formula, symmetry, case, functional, ionization energy [eV]
SrTi5O11, Pnma, "(211)-oriented surface, from the bulk band edges", ML-r2SCAN, 7.16
ordered As2Se0.75S2.25, P-1, "(01-1)-oriented surface, from the bulk band edges", ML-HSE06, 5.95
Bi3LaO6, R-3, "(11-26) surface, from the bulk band edges", ML-HSE06, 5.17
Zr3Si2SnS8O4, P-1, "(001) surface, from the bulk band edges", ML-HSE06, 7.10
KTa(PO4)2, C2/m, "(001) surface, from the bulk band edges", ML-r2SCAN, 6.01
InZrTaN4, P4_122, "(001)-oriented surface, from the bulk band edges", ML-HSE06, 5.20
MgSe2O5, Pbcn, "(111)-oriented surface, from the bulk band edges", ML-HSE06, 6.87
MgO, C2/m, "(111)-oriented surface, from the bulk band edges", ML-r2SCAN+U, 5.12